Rough figures, taken from calculations and perturbed at random.

Note that the approximate HSE06 hybrid DFT transition level below conduction band (-2/-3) for N vacancy in β-Si3N4 (P63/m) is about 0.4 eV.
In approximate r2SCAN meta-GGA, the lowest energy found relative to the nearest pair (charge +2, 4.01 Å apart) associated with the P_{Ge}–Sb_{Ge} pair in diamond-cubic Ge is -0.1 eV.
The value we adopt for the approximate r²SCAN+rVV10 with HSE06 band edges conduction offset (film less substrate) of orthorhombic CdP₂(100)/rhombohedral Al₂O₃(112̄3) is -2.45 eV.
For substitutional Ga on Ge or Si sites at the Si/Si₀.₇₅Ge₀.₂₅(001) heterointerface (sheet concentration of 1.66×10¹⁴ atoms/cm²) (remark: the alloy is an ordered stand-in), the partition energy (inside Si less inside Si0.75Ge0.25) at the approximate r2SCAN meta-GGA level of theory is about 0.20 eV.
For the Hf_{Al}–Si_{Al} pair in w-AlN, approximate HSE06 hybrid DFT gives the binding energy (positive if they attract) (between neutral defects) as 0.99 eV.
The approximate r2SCAN meta-GGA prediction for the segregation energy (from the interior of GaAs) of Se in place of As at the interface of In0.25Ga0.75As on GaAs(001) (0.78×10¹⁴ per cm²) is about -0.17 eV.
When monolayer WSi2N4 on Fe(100) is treated with approximate r²SCAN+rVV10, the unrelaxed work of separation is about 0.31 J/m².
The value we adopt for the approximate HSE06 hybrid DFT segregation energy (from the interior of In0.5Al0.5P) of In₀.₅Al₀.₅P on In₀.₅Ga₀.₅P(001) with H incorporated interstitially at the interface (sheet concentration of 1.55×10¹⁴ atoms/cm²) is about 0.0 eV.
Next is the C_{Si}–v_{N} pair in β-Si₃N₄ (remark: C_Si–v_N can rearrange into a lower defect), where approximate r2SCAN meta-GGA puts the metastable transition level above valence band (+3/+2) at about 0.42 eV.
The predicted segregation energy from the bulk for sample 3 of the contact of amorphous Ni₀.₅₀Si₀.₅₀ on silicon with Si replaced by Sb at plane 3, site 1 (4 Si neighbours), using approximate r²SCAN (VASP, relaxed, k points: 4, spin orbit: False), is about -0.89 eV.
With approximate HSE06 hybrid DFT, the segregation energy (from the interior of GaAs) for interfacial Be occupying Ga or In lattice sites in the In₀.₂₅Ga₀.₇₅As/GaAs(001) heterostructure (sheet concentration of 1.56×10¹⁴ atoms/cm²) is about -0.1 eV.
Approximate r²SCAN+rVV10 with HSE06 band edges puts the electron barrier for CrVO4-type InVO₄(011) contacted by C15 PrPt₂(100) (remark: this method failed a lab check: a barrier's change between two metals on one substrate; 4f levels left out) at about 0.9 eV.
Based on approximate HSE06 hybrid DFT, the binding energy (positive if they attract) (Fermi level at mid-gap) for C on O's site next to C on O's site in bixbyite In2O3 (Ia-3) (remark: C_O(+6) may not be converged; a level of C_O–C_O may be missing) is estimated at -1.0 eV.
Checked the approximate r²SCAN+rVV10 with HSE06 band edges electron barrier for Cmc21 WP2(010) on P63/mmc Na3Sb(10-11) (remark: this method failed a lab check: a barrier's change between two metals on one substrate) and got about 0.13 eV.
